compound & space group & case & theory & remark & result \\
\hline
rhombohedral Ca₂PI (10-14) with a fcc Pt (111) overlayer, coincidence cell 4 & - & - & ML-r2SCAN+rVV10 with HSE06 band edges & this method failed a lab check & n-SBH 1.06 eV \\
Li₄CdO₃ & R-3m & - & ML-r2SCAN & - & effective mass of electrons 0.45 m₀ \\
Rb₆Mg₃Cr₂Cd₃Te₁₂(001) surface & I222 & - & ML-r2SCAN+rVV10 & - & ionization potential 3.31 eV \\
interface of K₀.₅Na₀.₅NbO₃ with La₀.₅Bi₀.₅ScO₃, (001) orientation, at the in-plane lattice constant of BaZr₀.₅Sn₀.₅O₃ & - & - & an ML model of a dielectric-dependent hybrid + SOC & this method failed a lab check & barrier height for holes going from K₀.₅Na₀.₅NbO₃ to La₀.₅Bi₀.₅ScO₃ -0.23 eV \\
BaS (barium sulphide) & Fm-3m & barium-site potassium (K_Ba) & ML-HSE06 & further charges may be stable & (0/-) thermodynamic transition level above the valence band edge 0.28 eV \\
tetragonal ZrO₂ (101) deposited on orthorhombic Ba₂PdF₆ (100) & - & - & ML-r2SCAN+rVV10 & this method failed a lab check & work of separation (WoS) 1.08 J/m2 \\
interface of Hg₀.₆₈₇₅Mg₀.₃₁₂₅Se with Al₀.₀₆₂₅Ga₀.₉₃₇₅Sb, (001) orientation, at the in-plane lattice constant of InP & - & - & ML-HSE06 + SOC & this method failed a lab check & barrier height for holes going from Hg₀.₆₈₇₅Mg₀.₃₁₂₅Se to Al₀.₀₆₂₅Ga₀.₉₃₇₅Sb -1.20 eV \\
ordered In₀.₅Al₀.₅N & Pna2₁ & indium-site tin (Sn_In) & ML-r2SCAN with HSE06 band edges & further charges may be stable & (+/0) thermodynamic transition level above the valence band edge 2.74 eV \\